Estimated by a model fitted to DFT

Within ML-HSE06, C on O's site next to Te on O's site in α-Al2O3 (remark: shallow levels aren't counted) is found to have a -1/-2 thermodynamic level below the CBM of 2.86 eV. Within ML-estimated HSE06, a nearest-neighbor pair of a vacant Ga site and a vacancy on the Ga site in wurtzite GaN is found to have a pair binding energy at total charge -2 of 0.76 eV. A pair made of substitutional scandium on the silicon site and substitutional vanadium on the carbon site in 4H-silicon carbide in P63mc was studied in ML-HSE06, where its complex binding energy (> 0 is attractive) for (Sc_Si–vanadium_C)^× formed from Sc_Si′ + vanadium_C^• equals 1.02 eV. The nearest-neighbour configuration of one Ni atom in an interstitial position and the Ta_Hf substitutional defect in monoclinic HfO2 was studied in ML-HSE06, where its charge-conserving binding energy for Ta_Hf(+1) + Ni_i(+1) → Ta_Hf–Ni_i(+2) equals -0.16 eV.